Approximate values from a learned model for known or invented materials.

[ML-r2SCAN+rVV10 with HSE06 band edges] Fm-3m Al(110) on Pca21 Bi2MoO6(110) (remark: this method failed a lab check): E_c − E_F at the interface = 0.01 eV
[ML-r2SCAN+rVV10 with HSE06 band edges] film of cubic HoRh(100) on orthorhombic AlO2H(100), lattice match 2 (remark: this method failed a lab check; 4f levels left out): E_c − E_F at the interface = 2.58 eV
[ML-r2SCAN+rVV10 with HSE06 band edges] film of orthorhombic diniobium carbide (201) on rhombohedral boron suboxide (0001) (remark: this method failed a lab check): E_c − E_F at the interface = 0.19 eV
[ML-r2SCAN+rVV10 with HSE06 band edges] film of tetragonal dizirconium silicide (001) on cubic MgSe2(100) (remark: this method failed a lab check): E_c − E_F at the interface = 1.25 eV
[ML-r2SCAN+rVV10 with HSE06 band edges] film of monoclinic molybdenum ditelluride (001) on cubic lanthanum aluminate (110) (remark: this method failed a lab check): E_c − E_F at the interface = 2.18 eV
[ML-r2SCAN+rVV10 with HSE06 band edges] film of cubic aluminum(100) on rhombohedral Bi2Te2Se(0001) (remark: this method failed a lab check): E_c − E_F at the interface = -0.78 eV
[ML-r2SCAN+rVV10 with HSE06 band edges] P-3m1 NiTe2(0001) on F-43m InP(100) (remark: this method failed a lab check): E_c − E_F at the interface = 0.69 eV
[ML-r2SCAN+rVV10 with HSE06 band edges] film of cubic TiW(110) [bcc (110)] on tetragonal Si3Ge(112) [diamond structure (110)] (remark: this method failed a lab check): E_c − E_F at the interface = 0.33 eV